Surrogate-model predictions for materials that may not exist:

Compound & Method & Remark & Interlayer separation energy [J m⁻²] \\
\hline
TiMnSe$_{4}$ in bilayer form & ML-r²SCAN+rVV10 & this method failed a lab check & 0.33 \\
VI$_{2}$ in bilayer form & ML-r²SCAN+rVV10 & this method failed a lab check & 0.21 \\
CoSb$_{2}$Te$_{4}$ in bilayer form & ML-r²SCAN+rVV10 & this method failed a lab check & 0.37 \\
bilayer AlGeTe3 & ML-r²SCAN+rVV10 & this method failed a lab check & 0.25 \\
VSe$_{2}$Cl$_{2}$ in bilayer form & ML-r²SCAN+rVV10 & this method failed a lab check & 0.23 \\
SnPSe$_{3}$ in bilayer form & ML-r²SCAN+rVV10 & this method failed a lab check & 0.26 \\
bilayer SnBi2S4 & ML-r²SCAN+rVV10 & this method failed a lab check & 0.28 \\
PdC$_{6}$N$_{6}$H$_{4}$O$_{2}$ in bilayer form & ML-r²SCAN+rVV10 & this method failed a lab check & 0.26 \\
LiClO$_{2}$ in bilayer form & ML-r²SCAN+rVV10 & this method failed a lab check & 0.29 \\
Nb$_{2}$NiSe$_{6}$ in bilayer form & ML-r²SCAN+rVV10 & this method failed a lab check & 0.35 \\
GeBi$_{2}$S$_{4}$ in bilayer form & ML-r²SCAN+rVV10 & this method failed a lab check & 0.28 \\
Ta$_{2}$AgS$_{4}$ in bilayer form & ML-r²SCAN+rVV10 & this method failed a lab check & 0.40 \\
TaCl$_{2}$ in bilayer form & ML-r²SCAN+rVV10 & this method failed a lab check & 0.24 \\
NiSeO$_{3}$ in bilayer form & ML-r²SCAN+rVV10 & this method failed a lab check & 0.34 \\
K$_{2}$Hf(OH)$_{6}$ in bilayer form & ML-r²SCAN+rVV10 & this method failed a lab check & 0.45 \\
SrB$_{2}$Se$_{6}$ in bilayer form & ML-r²SCAN+rVV10 & this method failed a lab check & 0.35 \\
TaSe in bilayer form & ML-r²SCAN+rVV10 & this method failed a lab check & 0.50 \\
Ca$_{2}$CoO$_{2}$Cl$_{2}$ in bilayer form & ML-r²SCAN+rVV10 & this method failed a lab check & 0.33 \\
Mn$_{3}$Te$_{4}$ in bilayer form & ML-r²SCAN+rVV10 & this method failed a lab check & 0.51 \\
bilayer NiBr2 & ML-r²SCAN+rVV10 & this method failed a lab check & 0.22 \\
ThO$_{2}$Ti$_{2}$ in bilayer form & ML-r²SCAN+rVV10 & this method failed a lab check & 0.41 \\
bilayer CoSbSe & ML-r²SCAN+rVV10 & this method failed a lab check & 0.47 \\
bilayer CdCl2 & ML-r²SCAN+rVV10 & this method failed a lab check & 0.18 \\
TaReS$_{4}$ in bilayer form & ML-r²SCAN+rVV10 & this method failed a lab check & 0.35 \\
CoPS$_{3}$ in bilayer form & ML-r²SCAN+rVV10 & this method failed a lab check & 0.29 \\
bilayer Ta2NiSe6 & ML-r²SCAN+rVV10 & this method failed a lab check & 0.34 \\
bilayer Hf5P2S4 & ML-r²SCAN+rVV10 & this method failed a lab check & 0.39 \\
bilayer FeO(OH) & ML-r²SCAN+rVV10 & this method failed a lab check & 0.91 \\
Ge$_{2}$PdSe$_{6}$ in bilayer form & ML-r²SCAN+rVV10 & this method failed a lab check & 0.30 \\
2L-CuBiP$_{2}$Se$_{6}$ (SG 148) & ML-r²SCAN+rVV10 & this method failed a lab check & 0.27 \\
MoMnTeO$_{6}$ in bilayer form & ML-r²SCAN+rVV10 & this method failed a lab check & 0.54 \\
Bi$_{2}$CuS$_{4}$ in bilayer form & ML-r²SCAN+rVV10 & this method failed a lab check & 0.38 \\